Estimated by a model fitted to DFT

Q: What does estimated DFT (r2SCAN) give for Brᵢ diffusion in tin(II) oxide in P4/nmm (tetragonal, q = +3)?
A: The migration barrier is 1.06 eV.

Q: What does ML-predicted DFT (r2SCAN) give for migration of the Ni(Si)–Va(Si) pair in carborundum in P6₃mc (4H, q = 0)?
A: The migration barrier is 4.26 eV.

Q: What does ML-predicted DFT (r2SCAN) give for Ag migration by the vacancy mechanism in ZnTe in F-43m (zinc-blende, on Zn's site, paired with a vacancy of Zn, charge -2)?
A: The migration barrier is 1.23 eV.

Task: estimate the estimated DFT (r2SCAN) result for Kᵢ diffusion in tin(IV) oxide in P4₂/mnm (rutile, q = +1).
Answer: migration barrier 0.31 eV

Q: What does surrogate hybrid DFT (HSE06) give for Hfᵢ diffusion in lanthanum aluminium oxide in R-3c (rhombohedral, q = +4)?
A: The migration barrier is 2.79 eV.

Task: estimate the estimated DFT (r2SCAN) result for Al migration by the interstitial mechanism in HfZrO4 in Pc (ordered ferroelectric, charge +1).
Answer: migration barrier 2.02 eV

Q: What does estimated DFT (r2SCAN) give for migration of the P(N)–Va(N) pair in gallium mononitride in P6₃mc (wurtzite, q = +3)?
A: The migration barrier is 3 eV.

Q: What does ML-predicted DFT (r2SCAN) give for migration of the As(Al)–Va(Al) pair in aluminium in Fm-3m (fcc)?
A: The migration barrier is 0.83 eV.

Q: What does surrogate DFT (r2SCAN) give for Clᵢ diffusion in yttrium sesquioxide in Ia-3 (bixbyite, q = -1)?
A: The migration barrier is 1.54 eV.

Task: estimate the ML-estimated DFT (r2SCAN) result for W migration by the interstitial mechanism in YF3 in Pnma (orthorhombic, charge 0).
Answer: migration barrier 1.14 eV

Q: What does ML-predicted DFT (r2SCAN) give for Niᵢ diffusion in strontium titanium trioxide in I4/mcm (tetragonal, q = +1)?
A: The migration barrier is 1.69 eV.

Q: What does estimated DFT (r2SCAN) give for Ta migration by the interstitial mechanism in ZrO2 in P42/nmc (tetragonal, charge +2)?
A: The migration barrier is 2.1 eV.

Q: What does ML-estimated hybrid DFT (HSE06) give for migration of the Se(F)–Va(F) pair in calcium difluoride in Fm-3m (fluorite-type, q = +2)?
A: The migration barrier is 2 eV.

Task: estimate the ML-estimated hybrid DFT (HSE06) result for migration of the C(As)–Va(As) pair in gallium monoarsenide in F-43m (zinc-blende, q = +2).
Answer: migration barrier 2.38 eV

Task: estimate the estimated DFT (r2SCAN) result for vacancy-mediated vanadium diffusion on the nitrogen sublattice in zirconium(III) nitride in Fm-3m (rock-salt).
Answer: migration barrier 3.72 eV

Q: What does ML-hybrid DFT (HSE06) give for Biᵢ diffusion in aluminum(III) oxide in R-3c (corundum, q = -1)?
A: The migration barrier is 1.27 eV.